compound & symmetry & case & theory & result \\
\hline
tetragonal MgZnCuNiGe$_2$ & P4mm, No. 99 & - & ML-DFT (r2SCAN) & Im ε$_{inter}$ at ħω = 3 eV 13.9 \\
monoclinic Ba$_3$AsP & P2$_1$/c, No. 14 & T = 300 K & ML-r2SCAN+rVV10 & κ$_{ph}$ with boundary scattering for 100 nm grains 0.70 W/(m·K) \\
O20H12Cd3N14S6 & P-1 & - & ML-r2SCAN+rVV10 & Young's modulus (Y) 39.5 GPa \\
tetragonal Al$_6$Ni$_{10}$Pt$_9$ & P4/nmm, No. 129 & - & ML-DFT-PBEsol & calculated density 13.2 g/cc \\